Estimates, from a fitted model

For each compound: ML-estimated melting temperature [K]; ML-estimated shear modulus [GPa]; ML-estimated Debye temperature [K]; ML-estimated volume per atom [Å³]
AlCoO3, 1918 140 740 8.56
K₆CdCl₈, 880 9.3 210 29.6
Ca5As3H, 1648 33.6 320 23.3
MgSn₆, 564 17.0 190 26.5
CsYbZnF₆, 1190 21.9 260 16.21
Sc₀.₄₉Ta₀.₅₁N, 3128 209 600 10.59
TmTi₃ZnIr, 1539 45.7 280 17.74
ZrFe, 1805 65 390 16.30
K₄NaMnGaF₁₂, 917 19.0 330 14.67
Na4TiO4, 1283 28.0 460 13.98
YLa₆Sn₆, 1747 30.2 220 31.6
Be2BrF9, 384 9.5 250 13.42
Rb₃GdAlF₉, 1173 22.2 290 16.60
ordered Mo₀.₂W₀.₈, 3226 155 390 15.70
ScPt4Au, 1894 80 260 16.09
La₂S, 1873 29.6 220 28.8
BaAl2SiS6, 1398 22.5 310 22.7
Sr₂Ba(BO₃)₂, 1636 26.8 320 14.10
Ti1.57Pt1.43, 2078 48.7 270 15.87
NaPCSe, 615 7.0 180 23.6
Dy₂Cd₂O₅ (Pna2₁), 1914 49.8 340 14.25
CN₃, 384 7.6 290 12.41
FeHCl, 714 14.8 260 14.72
LaK₃I₆, 825 5.3 120 45.7
Er₂SAu₃Se, 1569 29.9 180 21.2
Cu₁.₈S₀.₀₆Se₀.₉₄, 1233 17.4 200 16.69
CrCa₂O₅, 1413 27.6 410 14.13
ZrZnF₆, 1024 23.5 310 14.83
LiGeNO (R3m), 1576 63 580 10.99
CdAl (Pbca), 642 22.0 250 19.53
Rb₃ZnBr₅ (I4/mcm), 791 6.7 130 35.7
Tl2PbBr4, 629 7.9 110 33.3